ML-r²SCAN predicts that melilite-type CuSr2Si2O7 has a static k value of 9.3.
ML-r2SCAN+U and HSE06 predicts that Ni3Zr5Sr2Te6O9 in R-3c has a static k value of 21.4.
ML-r2SCAN, with HSE06's ε∞ predicts that FeTm3O6 in Cmc2_1 has a static k value of 13.8.
ML-r²SCAN gives Be4Sr2CaSi4B4O21 in Pmn2_1 a static k value of 8.7.
ML-r²SCAN gives strontium yttrium oxide in I-42d a static k value of 23.1.
ML-r2SCAN and r2SCAN+rVV10 gives RbSbS3 in P2_1 a static k value of 11.0.
ML-r2SCAN and r2SCAN+rVV10 gives Ga2SrTe4 in I422 a static k value of 12.8.
ML-r2SCAN and r2SCAN+rVV10 predicts that Mg16Te7Se8O in P3m1 has a static k value of 7.5.